monoclinic CoO₂ (cobalt dioxide) (space group C2/m) / ML-r2SCAN+rVV10 / κL (avg., isotopically pure, 300 K, r2SCAN-BTE) 148 W/mK
KNaAuP (space group P21/m), temperature: 300 / ML-r²SCAN / κL (avg., isotopically pure, 300 K, r2SCAN-BTE) 1.23 W/mK
tetragonal Zn₅OS₄ (space group I4̄m2), at 300 K / ML-r²SCAN / monoisotopic lattice thermal conductivity 16.4 W/mK
monoclinic Ca₂ZnN₂ (space group C2/m) / ML-r²SCAN / κL (avg., isotopically pure, 300 K, r2SCAN-BTE) 7.2 W/mK
orthorhombic Mg₂YSbN₄ (space group Pmn2₁) / ML-r²SCAN / κL (avg., isotopically pure, 300 K, r2SCAN-BTE) 29.1 W/mK
monoclinic KYCdTe₃ (space group C2) / ML-r2SCAN+rVV10 / κL (avg., isotopically pure, 300 K, r2SCAN-BTE) 0.93 W/mK
monoclinic BaSiAs₂S₆ (space group P2₁/c), temperature: 300 / ML-r²SCAN / κL (avg., isotopically pure, 300 K, r2SCAN-BTE) 0.74 W/mK
tetragonal CdCaSe₂ (space group I4̄2d) / ML-r²SCAN / κL (avg., isotopically pure, 300 K, r2SCAN-BTE) 2.10 W/mK